Machine-learning estimates, not calculations

Calculations on a Mg–Na defect pair (Mg_Al–Na_i) in alpha-Al2O3 (R-3c) with ML-HSE06 hybrid DFT (remark: shallow levels aren't counted) yield a (1+/0) thermodynamic transition level above the valence band edge of 0.37 eV.